Estimated by a model fitted to DFT

Within estimated r2SCAN+rVV10, P63/mmc Co(10-10) on R-3m RbHoSe2(11-20) (remark: this method failed a lab check: work of separation) is found to have a work of separation per unit area of 1.43 J m-2.
CuPd(110) on LiGaO2(100) (β-NaFeO2 structure) was studied in estimated r2SCAN+rVV10 (remark: this method failed a lab check: a work of adhesion's change between two substrates), where its interface separation energy equals 1.74 J m-2.
P63/mmc Hf2S(10-12) on P4/mmm TaRu(101) was studied in estimated r2SCAN+rVV10, where its work of separation per unit area equals 3.7 J m-2.
R-3m KDyS2(10-14) on F-43m NbRuSb(110) was studied in estimated r2SCAN+rVV10, where its work of separation per unit area equals 1.04 J m-2.
Within estimated r2SCAN+rVV10, orthorhombic CoGe2 (201) on a tetragonal MnAl (001) substrate is found to have a work of separation per unit area of 3.08 J m-2.
rhombohedral Zr3O (0001) on a hexagonal Nb2GaC (0001) substrate was studied in estimated r2SCAN+rVV10, where its work of separation per unit area equals 4.82 J m-2.
Within estimated r2SCAN+rVV10, orthorhombic NiSi (011) on a hexagonal CoSn (10-10) substrate is found to have a work of separation per unit area of 3.19 J m-2.
Within estimated r2SCAN+rVV10, Ce(111) on OsO2(101) (rutile structure) (remark: this method has passed no lab check, and failed one on pairs that react) is found to have an interface separation energy of 4.9 J m-2.